Surrogate-model predictions

- monoclinic HfO₂, complex of an interstitial vanadium atom and Si on the Hf site: estimated HSE06 binding energy (positive if they attract) (between neutral defects) 1.4 eV